Compound & Symmetry & Case & Functional & Remark & Result \\
\hline
junction between CdS$_{1-x}$Te$_x$ (x = 0.0625) and In$_{0.6875}$Ga$_{0.3125}$As$_{0.5}$P$_{0.5}$ grown on InP(110) & - & - & ML-HSE06 + spin-orbit coupling & this method failed a lab check & conduction band offset E$_c$(In$_{0.6875}$Ga$_{0.3125}$As$_{0.5}$P$_{0.5}$) − E$_c$(CdS$_{0.9375}$Te$_{0.0625}$) 0.04 eV \\
Zr$_6$TiAl$_5$ & #71 & - & ML-r²SCAN & - & free-carrier plasma frequency 2.24 eV \\
junction between AlAs$_{1-x}$Sb$_x$ (x = 0.25) and In$_{0.4375}$Al$_{0.3125}$Ga$_{0.25}$P grown on GaSb(110) & - & - & ML-HSE06 + spin-orbit coupling & this method failed a lab check & conduction band offset E$_c$(In$_{0.4375}$Al$_{0.3125}$Ga$_{0.25}$P) − E$_c$(AlAs$_{0.75}$Sb$_{0.25}$) -0.43 eV \\
ZrSc$_{32}$Al$_6$Zn$_2$ & #143 & - & ML-r²SCAN & - & free-carrier plasma frequency 1.20 eV \\
largely disordered PbSi/a-ZrO$_2$ interface, with 2 interfacial O atoms per nm² & - & - & ML-r²SCAN & a learned potential made the glass & unrelaxed work of separation 2.06 J/m2 \\
melt-quenched amorphous SnO$_2$–HfO$_2$ (84 mol% SnO$_2$, 16 mol% HfO$_2$) & - & - & ML-r2SCAN+rVV10 & a learned potential made the glass & mass density 7.02 g cm⁻³ \\
Sc$_2$V$_2$O$_7$ & #227 & - & ML-r2SCAN+U & - & m$_e$* 0.85 mₑ \\
La$_3$Mg$_2$In$_{12}$GeRu & #11 & - & ML-r²SCAN & - & predicted electronic band gap 0.00 eV \\
β-In0.25Ga1.75O3/β-AlGaO3 on β-Ga2O3(010) & - & - & an ML model of a dielectric-dependent hybrid + spin-orbit coupling & this method failed a lab check & valence band offset E$_v$(β-In$_{0.25}$Ga$_{1.75}$O$_3$) − E$_v$(β-AlGaO$_3$) -0.04 eV \\
melt-quenched amorphous Si$_{0.89}$Mg$_{0.11}$O$_{1.24}$N$_{0.43}$ & - & - & ML-r²SCAN & a learned potential made the glass & formation energy -2.34 eV/atom \\
Sr$_2$LaCu$_6$As$_2$ & #194 & - & ML-r²SCAN & - & predicted electronic band gap 0.00 eV \\
Sr2Pb5Cu2S8 & Cccm & Pb vacancy, in the growth that favours it most & ML-r2SCAN+rVV10 with HSE06 band edges & further charges may be stable & formation energy with the Fermi level at midgap -0.08 eV \\
Rb$_2$Fe$_3$Se$_4$ & #70 & missing selenium atom (V$_{Se}$) & ML-DD-RSH-CAM & further charges may be stable & E(1+/0) - E$_{VBM}$ 1.15 eV \\
Ni2Si on AlGaN2(10-10) & - & - & ML-r2SCAN with HSE06 band edges & this method failed a lab check & Schottky barrier Φ$_n$ 1.79 eV \\
SrLaAgTe$_3$ & #11 & - & ML-r2SCAN and r2SCAN+rVV10 & - & static dielectric constant κ 14.2 \\
CdGeAsP & #9 & lithium replacing cadmium (Li$_{Cd}$), growth conditions most conducive to defect formation & ML-r2SCAN with HSE06 band edges & further charges may be stable & formation energy with the Fermi level at midgap 0.43 eV \\
junction between lanthanum indate and KTa$_x$Sb$_{1-x}$O$_3$ (x = 0.75) grown on LaScO$_3$(001) & - & - & an ML model of a dielectric-dependent hybrid + spin-orbit coupling & this method failed a lab check & conduction band offset E$_c$(KTa$_{0.75}$Sb$_{0.25}$O$_3$) − E$_c$(LaInO$_3$) -1.31 eV \\
Mo$_4$Nb$_3$WSi$_{16}$ & #16 & (311) slab & an ML model of the study of adsorption in HSE06+D4 (starting from r2SCAN's structures) & - & adsorption energy of oxygen from HSE06 with the D4 dispersion correction -1.13 eV \\
Pmmn CuTe(001) on I4/mcm TlInTe2(100), fit 3 & - & - & ML-r2SCAN+rVV10 with HSE06 band edges & this method failed a lab check & Schottky barrier Φ$_n$ 0.25 eV \\
AgTlS & #12 & neutral missing sulfur atom (V$_{S}$), S-rich & ML-r2SCAN+rVV10 & - & formation enthalpy 1.72 eV \\
PdHg & #123 & - & ML-r²SCAN & - & predicted electronic band gap 0.00 eV \\
Mo$_{12}$Ti$_{35}$Co$_{25}$ & #12 & neutral missing molybdenum atom (V$_{Mo}$), Mo-rich & ML-GGA-PBEsol & - & formation enthalpy 2.07 eV \\
spinel Co$_2$GeO$_4$ & - & - & ML-r2SCAN+U & without LO-TO splitting & ω$_{max}$(Γ) 755 1/cm \\
Mg$_2$Re$_2$Si$_5$ & #148 & - & ML-r²SCAN & - & formation enthalpy -0.14 eV/atom \\
Bi$_2$TeO$_2$ & #160 & (0001) slab & ML-r2SCAN+rVV10 & - & E$_{surf}$ 0.34 J/m2 \\
Si$_3$SbCl & #29 & - & ML-r2SCAN+rVV10 & - & formation enthalpy -0.26 eV/atom \\
BaAl2Se4 & Cccm & - & ML-GW (G0W0 from r2SCAN) & - & predicted electronic band gap 4.86 eV \\
melt-quenched amorphous Nb$_{0.62}$Al$_{0.2}$Mg$_{0.18}$O$_{0.85}$N$_{0.79}$ & - & - & ML-r2SCAN+rVV10 & a learned potential made the glass & E-modulus 137 GPa \\
melt-quenched amorphous Co$_{63}$N$_{37}$ (at.%) & - & - & ML-r²SCAN & a learned potential made the glass & mass density 6.97 g cm⁻³ \\
Cu$_2$CdGeTe$_2$S$_2$ & #5 & nickel replacing copper (Ni$_{Cu}$) & ML-r2SCAN with HSE06 band edges & further charges may be stable & E(1+/0) - E$_{VBM}$ 0.44 eV \\
CsLuUS$_5$ & #63 & - & ML-r2SCAN+rVV10 & - & formation enthalpy -1.80 eV/atom \\
MgWO$_4$·H$_2$O & #2 & vanadium replacing magnesium & ML-r2SCAN with HSE06 band edges & further charges may be stable & E(1+/0) - E$_{VBM}$ 4.15 eV \\